Properties predicted by machine learning for real and hypothetical materials (not first-principles results)

compound  method  remark  interface separation energy [J/m²]
Sn(100) on Si3N4(10−10) (β-silicon nitride structure)  ML-r2SCAN+rVV10  this method failed a lab check  1.37
chromium(110) deposited on molybdenum disilicide-type molybdenum disilicide (101)  ML-r2SCAN+rVV10  this method failed a lab check  4.22